Surrogate-model predictions

tetragonal Fe$_2$B (101) on top of trigonal HfTe$_2$ (0001) by ML-estimated r2SCAN+rVV10 -> W$_{sep}$ 0.93 J/m2
trigonal Co$_2$AlSi$_2$ (0001) on top of rhombohedral SmSI (0001) by ML-estimated r2SCAN+rVV10 (remark: this method failed a lab check: work of separation) -> W$_{sep}$ 0.18 J/m2
tetragonal Hf$_2$Si (001) on top of tetragonal Ti$_5$Si$_4$ (001) by ML-estimated r2SCAN+rVV10 -> W$_{sep}$ 4.17 J/m2
Fm-3m Ac(111) on P4/mmm FePt(001) by ML-estimated r2SCAN+rVV10 -> W$_{sep}$ 3.24 J/m2
cubic YPd$_3$ (111) on top of orthorhombic CrB (010) by ML-estimated r2SCAN+rVV10 -> W$_{sep}$ 3.2 J/m2
chalcopyrite-type CuPN$_2$ (100) on top of monoclinic YNbO$_4$ (010) by ML-estimated r2SCAN+rVV10 -> W$_{sep}$ 0.92 J/m2
S-terminated Ti$_2$SC (0001)/K (110) interface by ML-estimated r2SCAN+rVV10 (remark: this method has passed no lab check, and failed one on pairs that react) -> W$_{sep}$ 1.47 J/m2
P-3m1 CaO2H2(0001) on P42/nmc HfO2(001) by ML-estimated r2SCAN+rVV10 -> W$_{sep}$ 0.48 J/m2
loellingite FeAs$_2$ (010) on top of rhombohedral InF$_3$ (01$\bar{1}$2) by ML-estimated r2SCAN+rVV10 -> W$_{sep}$ 0.98 J/m2
Im-3m Li(100) on Pnma TiSi(110) by ML-estimated r2SCAN+rVV10 -> W$_{sep}$ 1.78 J/m2
Sr(001) on SiC(110) (zinc blende structure) by ML-estimated r2SCAN+rVV10 (remark: this method failed its lab check) -> W$_{sep}$ 1.92 J/m2
Pm-3m CoAl(110) on P6/mmm ScB2(10-11) by ML-estimated r2SCAN+rVV10 -> W$_{sep}$ 3.58 J/m2